Calculated results with some random noise added

formula & space group & case & functional & remark & result \\
\hline
zinc-blende ZnSe & - & Cl_Se-Cl_Se pair & approximate HSE06 & the host may rearrange around Cl_Se–Cl_Se(0) & +2/0 charge-state transition energy above the VBM 2.82 eV \\
zinc-blende GaP & F-43m & O_P-V_P pair & approximate HSE06 & the host may rearrange around O_P–v_P(0); O_P–v_P(-1) can rearrange into a lower defect; the host may rearrange around O_P–v_P(-1); O_P–v_P can rearrange into a lower defect & ε(0/-1) referenced to the valence band edge 1.32 eV \\